Machine-learning estimates, not calculations

film of cubic PdCu₃(111) on tetragonal TiAl₃(001) by ML-estimated r²SCAN+rVV10 -> separation work 3.68 J m-2
R-3m Bi(0001) on R-3m KYS2(0001) by ML-estimated r²SCAN+rVV10 (remark: this method failed a lab check: work of separation) -> separation work 0.23 J m-2
film of hexagonal Ru(101̄0) on tetragonal FePd(001) by ML-estimated r²SCAN+rVV10 -> separation work 5.75 J m-2
P4/mcc NbTe4(111) on Pm-3m HfIr3(111) by ML-estimated r²SCAN+rVV10 -> separation work 2.51 J m-2